formula, space group, system, functional, remark, result
CdInPS, R3m, Ag on Cd's site, ML-DD-RSH-CAM, further charges may be stable, (0/1−) acceptor level above the valence band 0.49 eV
orthorhombic PtPdSe, Pca2₁, -, ML-r2SCAN, -, elastic shear modulus 40.4 GPa